Neural-network predictions for known or invented materials (not first-principles results)

Q: What does ML-r2SCAN with HSE06 band edges give for a Sc_i center in Ag3AuSeS in I2_13, #199 (in the growth environment that most promotes this defect) (remark: further charges may be stable)?
A: The defect formation energy with E_F halfway between the VBM and CBM is 2.65 eV.

Q: What does an ML model of the study of a defect (r2SCAN, against HSE06's band edges) give for interstitial H in PbBiVO5 in P-1 (remark: further charges may be stable)?
A: The defect formation energy at mid-gap under the most favorable growth conditions is 0.36 eV.

Task: estimate the ML-r2SCAN+rVV10 with HSE06 band edges result for a Sr_Ag center in Ag2NiTi2Se6 (silver nickel titanium selenide) in P-31m, #162 (in the growth environment that most promotes this defect) (remark: further charges may be stable).
Answer: defect formation energy with E_F halfway between the VBM and CBM 1.08 eV

Task: estimate the ML-r2SCAN+rVV10 with HSE06 band edges result for interstitial Al in SrMg2As2 in P-3m1 (in the growth that favours it most) (remark: further charges may be stable).
Answer: defect formation energy with E_F halfway between the VBM and CBM 2.21 eV

Q: What does ML-r2SCAN with HSE06 band edges give for a Te_Ti center in CaTiTeO6 in P312, #149 (in the growth environment that most promotes this defect) (remark: further charges may be stable)?
A: The defect formation energy with E_F halfway between the VBM and CBM is -0.13 eV.

Q: What does ML-r2SCAN+rVV10 with HSE06 band edges give for an O_P center in BaP3 (barium phosphide) in C2/m, #12 (in the growth environment that most promotes this defect) (remark: further charges may be stable)?
A: The defect formation energy with E_F halfway between the VBM and CBM is 2.19 eV.

Task: estimate the ML-r2SCAN with HSE06 band edges result for a V_La center in LaSc2Al3O9 (lanthanum scandium aluminum oxide) in P2_1/m, #11 (in the growth environment that most promotes this defect) (remark: further charges may be stable).
Answer: defect formation energy with E_F halfway between the VBM and CBM 0.83 eV

Q: What does an ML model of the study of a defect (r2SCAN, against HSE06's band edges) give for a N_Sn center in Bi12SnO20 (bismuth tin oxide) in I23, #197 (remark: further charges may be stable)?
A: The defect formation energy at mid-gap under the most favorable growth conditions is 1.86 eV.

Q: What does ML-r2SCAN with HSE06 band edges give for Cl on O's site in Al2SiO5 in P-1 (in the growth that favours it most) (remark: further charges may be stable)?
A: The defect formation energy with E_F halfway between the VBM and CBM is 2.83 eV.

Task: estimate the ML-r2SCAN with HSE06 band edges result for an Ir_Ag center in LiAgAl2S4 (lithium silver aluminum sulfide) in I-4, #82 (in the growth environment that most promotes this defect) (remark: further charges may be stable).
Answer: defect formation energy with E_F halfway between the VBM and CBM 2.46 eV

Task: estimate the ML model of the study of a defect (r2SCAN, against HSE06's band edges) result for a Zr_Y center in YAl3N4 (yttrium aluminum nitride) in Cm, #8 (remark: further charges may be stable).
Answer: defect formation energy at mid-gap under the most favorable growth conditions -1.28 eV

Q: What does ML-r2SCAN with HSE06 band edges give for a Ta_Ti center in barium pentatitanate in P2_1/c, #14 (in the growth environment that most promotes this defect) (remark: further charges may be stable)?
A: The defect formation energy with E_F halfway between the VBM and CBM is -1.45 eV.

Q: What does ML-r2SCAN with HSE06 band edges give for a V_S center in AuScS2 (gold scandium sulfide) in P3m1, #156 (in the growth environment that most promotes this defect) (remark: further charges may be stable)?
A: The defect formation energy with E_F halfway between the VBM and CBM is 1.83 eV.

Task: estimate the ML model of the study of a defect (r2SCAN, against HSE06's band edges) result for a Ti_Cu center in bismuth copper selenium oxide in P4/nmm, #129 (remark: further charges may be stable).
Answer: defect formation energy at mid-gap under the most favorable growth conditions 3.35 eV

Task: estimate the ML-r2SCAN with HSE06 band edges result for Al on Sn's site in Ti3Pt2CuInSn2 in Imm2 (in the growth that favours it most) (remark: further charges may be stable).
Answer: defect formation energy with E_F halfway between the VBM and CBM 0.43 eV

Task: estimate the ML-r2SCAN with HSE06 band edges result for an Au_Zn center in kesterite AZTS (in the growth environment that most promotes this defect) (remark: further charges may be stable).
Answer: defect formation energy with E_F halfway between the VBM and CBM 0.68 eV

Q: What does ML-r2SCAN with HSE06 band edges give for an Al_Si center in Cu2CaSiO4 in Pmn2_1, #31 (in the growth environment that most promotes this defect) (remark: further charges may be stable)?
A: The defect formation energy with E_F halfway between the VBM and CBM is 0.01 eV.

Task: estimate the ML model of the study of a defect (r2SCAN, against HSE06's band edges) result for a Li_i center in K6HfSbO9 in P2_1, #4 (remark: further charges may be stable).
Answer: defect formation energy at mid-gap under the most favorable growth conditions 0.41 eV

Q: What does ML-r2SCAN with HSE06 band edges give for a Cr_Si center in Fe2TiSi (iron titanium silicide) in Fm-3m, #225 (in the growth environment that most promotes this defect) (remark: further charges may be stable)?
A: The defect formation energy with E_F halfway between the VBM and CBM is 1.09 eV.

Q: What does ML-r2SCAN with HSE06 band edges give for a Sn_Bi center in Zr2Pt2GaBi intermetallic in I-42d, #122 (in the growth environment that most promotes this defect) (remark: further charges may be stable)?
A: The defect formation energy with E_F halfway between the VBM and CBM is -0.15 eV.

Task: estimate the ML-r2SCAN with HSE06 band edges result for a Pu_Ti center in Pu2Ti2O7 (plutonium titanium oxide) in C2/m, #12 (in the growth environment that most promotes this defect) (remark: further charges may be stable).
Answer: defect formation energy with E_F halfway between the VBM and CBM 1.22 eV

Task: estimate the ML-r2SCAN+rVV10 with HSE06 band edges result for Si vacancy in ZnGaSiAs3 in Cm (in the growth that favours it most) (remark: further charges may be stable).
Answer: defect formation energy with E_F halfway between the VBM and CBM 1.64 eV

Q: What does ML-r2SCAN with HSE06 band edges give for an Al_In center in indium orthovanadate in P2/c, #13 (in the growth environment that most promotes this defect) (remark: further charges may be stable)?
A: The defect formation energy with E_F halfway between the VBM and CBM is 0.69 eV.

Q: What does ML-r2SCAN+rVV10 with HSE06 band edges give for a Mg_Zn center in CdZnAs4 (cadmium zinc arsenide) in Cc, #9 (in the growth environment that most promotes this defect) (remark: further charges may be stable)?
A: The defect formation energy with E_F halfway between the VBM and CBM is 0.17 eV.